In place of calculations or measurements, all entries below give a machine-learned model's estimate of what the named method would yield. Some random noise has been added.

System: tin(100) on W-ended ditungsten boride (001) with 1.25 ML of Cl trapped beneath the film (remark: not checked against measurements); functional: surrogate r²SCAN; relaxed film-substrate work of separation: 0.6 J m-2.
The short answer is that the surrogate r²SCAN relaxed interfacial work of separation for magnesium(0001) on zirconium carbide (001) with an amount of Cl equivalent to 0.57 ML where the two meet (remark: not checked against measurements) is 0.6 J m-2.
Question: For substitutional vanadium on the silicon site neighboring a zirconium monovacancy in zircon-type ZrSiO4, what is the binding energy (positive if they attract) (between neutral defects) in surrogate HSE06? Answer: about 4.6 eV.
[surrogate HSE06] The binding energy (positive if they attract) (between neutral defects) for a complex of an oxygen vacancy defect and an oxygen vacancy defect (v$_{O}$–v$_{O}$) in anatase TiO$_{2}$ is -1.4 eV.
Surrogate HSE06 binding energy of the complex (> 0 is attractive) for neutral pair from neutral constituents for the Sc-Na pair (Sc_Zn–Naᵢ) in ZnSe (zinc monoselenide): about 0.9 eV.
Applied to the C interstitial at an interface site in the tungsten digermanide/silicon(001) stack (remark: an idealized interface), surrogate r²SCAN gives the segregation energy as -2.7 eV.
Turning to Co on Si's site next to Cu on Si's site in zinc-blende SiGe (F-43m, an ordered alloy), the surrogate HSE06 E_b (neutral pair from neutral constituents, positive = bound) amounts to 0.54 eV.
For an interface between indium (body-centred tetragonal) and SiGe(001) containing Pt at an interstitial site (remark: an idealized interface), the segregation energy (final minus initial energy as the dopant leaves the semiconductor interior for the best interface site) expected from surrogate r²SCAN is -2.4 eV.
The trapping energy (energy released when the neutral cluster binds one more neutral interstitial) that surrogate HSE06 assigns to interstitial C trapped by a vacancy decorated with four Al on adjacent substitutional sites in Si-I is about 5.26 eV.
